According to ML-HSE, K3TlH8F12 (space group Pbcm) has an estimated energy band gap of 6.4 eV.
At the ML-HSE level, Ca5Ti7Si5Pd3 (space group P222_1) shows an estimated energy band gap of 0.0 eV.
According to ML-HSE, CdTiO2(OH)2 (space group R-3c) has an estimated energy band gap of 4.7 eV.
At the ML-HSE level, SnPd2O4 (space group I4_1/a) shows an estimated energy band gap of 1.5 eV.
According to ML-HSE, Ba8Sr3In6Bi12P (space group P1) has an estimated energy band gap of 0.0 eV.
According to ML-HSE, LiU3O8 (space group Amm2) has an estimated energy band gap of 3.2 eV.
At the ML-HSE level, CoRu3Ga4 (space group Im-3m) shows an estimated energy band gap of 0.0 eV.
According to ML-HSE, Ca2(O2)Br2 (space group C2/m) has an estimated energy band gap of 4.6 eV.
According to ML-HSE, Cu3Hg3Be3Al2LaTe12 (space group I-4) has an estimated energy band gap of 1.6 eV.
At the ML-HSE level, Cs2HfSBr4 (space group P3_121) shows an estimated energy band gap of 3.9 eV.
At the ML-HSE level, SiTeO4 (space group P2_1/m) shows an estimated energy band gap of 5.3 eV.
According to ML-HSE, CuB31N32 (space group Imm2) has an estimated energy band gap of 1.8 eV.
At the ML-HSE level, C13H12N4O (space group P21) shows an estimated energy band gap of 3.7 eV.
According to ML-HSE, AlAuCd (space group P63/mmc) has an estimated energy band gap of 0.0 eV.
According to ML-HSE, Li3Ag2F4 (space group R-3m) has an estimated energy band gap of 0.0 eV.
According to ML-HSE, Ba3La3MgTe8 (space group R-3m) has an estimated energy band gap of 0.0 eV.